According to ML-HSE06 hybrid DFT, monoclinic barium strontium niobium fluoride BaSr₂Nb₆F₂₀ (space group C2/c) has an estimated minimum direct band gap with spin-orbit coupling of 2.25 eV.

According to ML-HSE06 hybrid DFT, KLi3B4O8 (space group R-3) has an estimated minimum direct band gap with spin-orbit coupling of 7.19 eV.